Compound & Space group & Case & Theory & Remark & Result \\
\hline
glassy Zr0.76Hf0.2Ti0.04Ox & - & - & ML-DFT-r2SCAN & a learned potential made the glass & DC dielectric constant 23.2 \\
Zr3H2Al & P4/mmm & neutral aluminum monovacancy, in the aluminum-rich limit & ML-DFT-r2SCAN & - & formation energy 2.73 eV \\
NdYO3 & Pnma & oxygen monovacancy & ML-r²SCAN with HSE06 band edges & further charges may be stable; 4f levels left out & (0/-) CTL above the VBM 5.28 eV \\
1L SnO supported on Sb(01-12) & - & - & ML-r²SCAN+rVV10 with HSE06 band edges & this method failed a lab check & n-SBH 1.90 eV \\
BeMo2P2 & Cmcm & (001) facet & ML-DFT-r2SCAN & - & work function φ 4.55 eV \\
IrPd6Zn5 & Cmmm & (131) facet & ML-DFT-r2SCAN & - & E_surf 1.49 J m-2 \\
La2In2WO11 & P2 & - & ML-r²SCAN+U & - & mean linear CTE at room temperature 5.6 ppm/°C \\
Mo2InN & P63/mmc & (11-23) surface & ML-DFT-r2SCAN & - & work function φ 4.16 eV \\
tin(IV) sulfide & P63mc & hydrogen at an interstitial site, at the allowed chemical potentials that minimize its formation energy & ML-r²SCAN+rVV10 with HSE06 band edges & further charges may be stable & defect formation energy with E_F halfway between the VBM and CBM 0.49 eV \\
β-tungsten & - & single silicon impurity atom & ML-DFT-r2SCAN & - & heat of solution ΔH_sol from the pure element 0.19 eV \\
Pm-3m Pd3Sn(111) on R-3c AlF3(0001), fit 2 & - & - & ML-r²SCAN+rVV10 & this method failed a lab check & work of separation 0.57 J m-2 \\
CsRb3Au4S8O32 & P-1 & - & ML-DFT-r2SCAN & - & total (electronic + ionic) dielectric constant 5.43 \\